According to ML-r2SCAN+rVV10 with HSE06 band edges, CuZn(110) on CaO(001) (rock salt structure) has an electron barrier of 2.93 eV.
At the ML-r2SCAN+rVV10 level, a BaO$_2$H$_2$(001)/SiC$_2$N$_4$(100) stack (remark: this method failed a lab check) shows a work of separation of 1.07 J/m².